Estimates from a network trained on simulations for known or invented materials (not simulated directly):

Compound	Symmetry	Method	CIE 1976 lightness
BaCu2Ga5 intermetallic	#71	ML-r2SCAN	85.8
IrPd9Al2 intermetallic	#123	ML-r2SCAN	84.7
ThZrC2	R-3m	ML-r2SCAN	68.8
TiAl12ZnCo7Cu	Amm2	ML-r2SCAN	74.8
Ba3Cu2Sc intermetallic	#123	ML-r2SCAN	71.6
strontium bismuth silicide (Sr4BiSi3)	#25	ML-r2SCAN	68.6
CuFeIrPt	Pmmm	ML-r2SCAN	85.1
Au5GaCd6 intermetallic	#12	ML-r2SCAN	92.0